The numbers that follow are not calculations or measurements: all are machine-learned estimates of what the specified method would give. Some random noise has been added.

For the nearest-neighbour configuration of Mo at an interstitial site and substitutional Nb on the Sc site in Sc2O3 (Ia-3), the ML-HSE06 pair dissociation energy (energy needed to split the neutral pair into isolated neutral defects) is 0.51 eV.
Checked the ML-HSE06 pairwise binding energy for an extra Co atom between lattice sites with the Pt_Si substitutional defect as its nearest neighbour in SiC (F-43m) (remark: all defects neutral) and got 2.5 eV.
For the pairwise binding energy for substitutional Sn on the Ge site paired with a vacant Ge site at nearest-neighbour distance in rutile GeO2 (remark: all defects neutral), the ML-HSE06 value is about 0.2 eV.
Here the defect-pair binding energy (all species neutral, positive for attraction) for an extra Zr atom between lattice sites in the first coordination shell of Ag at a site normally held by La in LaAlO3 (R-3c) is given by ML-HSE06 as about 9.1 eV.
The ML-HSE06 result for the binding energy (separated minus paired, all defects neutral) of a single Cl interstitial next to Nb occupying one Ti site in SrTiO3 is 3.5 eV.
We consider Re substituting for Zr next to an extra Pd atom between lattice sites in ZrO2, for which the ML-HSE06 neutral-state binding energy is 3.4 eV.
Here the pair binding strength (energy by which the neutral pair lies below its separate neutral constituents) for the Fe_i defect and C occupying one O site in adjacent positions in the Sc2O3 lattice is given by ML-HSE06 as 4.9 eV.
For N at an interstitial site paired with Bi substituting for P at nearest-neighbour distance in zinc-blende InP, we find the ML-HSE06 association energy (energy released on pairing, with all species neutral) to be 0.40 eV.
